This document contains no calculations or measurements, only machine-learned estimates of what each named method would give. Some random noise has been added.

Entry for substitutional Si on the Hf site adjacent to one Ru atom in place of a host Hf atom in monoclinic HfO2: ML-HSE06 neutral binding energy (referenced to the two isolated neutral defects, positive if pairing is favoured) = 0.81 eV.
Density functional theory with ML-HSE06 puts the binding energy for an extra vanadium atom between lattice sites and N substituting for Sb in adjacent positions in the GaSb lattice (remark: all defects neutral) at 2.2 eV.
ML-HSE06 | an extra B atom between lattice sites immediately neighbouring the S interstitial in Si | pairing energy (isolated neutral defects minus neutral pair, positive if bound) | 2.11 eV
We report the ML-HSE06 binding energy for Ge (Fd-3m) with vanadium on the Ge sublattice sitting right next to Ru on a host lattice site (remark: all defects neutral) as about 1.8 eV.
For a system consisting of a pair of adjacent defects in zinc-blende GaAs comprising the Ga monovacancy and the Al_Ga substitutional defect, the ML-HSE06 neutral-pair binding energy is 0.41 eV.
The ML-HSE06 number for the neutral complex binding energy of InGaZnO4 with substitutional Sb on the O site sitting right next to Re at a site normally held by Zn is 1.65 eV.
The ML-r2SCAN+rVV10 value of the relaxed adhesion energy (work per area to split the interface, minimized over which surface keeps the impurity) for Pb(111) deposited over 1.11 ML of O on MoSi2(001) (molybdenum disilicide structure) (remark: this method has passed no lab check, and failed one on pairs that react) is about 1.67 J/m2.
Question: For a single Re atom replacing Si and the Ag_Ge substitutional defect side by side in SiGe (F-43m) (remark: all defects neutral), what is the binding energy in ML-HSE06? Answer: 0.76 eV.
The value we adopt for the ML-r2SCAN interfacial segregation energy (energy at the preferred interface site, taking the semiconductor interior as zero) of an interstitial O atom in the interfacial region of La/Si(110) (remark: an idealized interface) is about -2.47 eV.
Note on Ru(0001) deposited over H at 3.6 atoms per nm² on TaN(10-10) (tungsten carbide structure) (remark: not checked against measurements): relaxed work of separation (impurity left on the energetically preferred surface) with ML-r2SCAN is 1.6 J/m2.
